Surrogate-model predictions

Task: estimate the estimated r²SCAN result for the Fe–vacancy pair moving on the Mo sublattice in molybdenum.
Answer: migration barrier 1.41 eV